- cubic ZrMo (Pm3̄m, cubic): ML-r²SCAN interband contribution to ε2 at 1.25 eV 20.0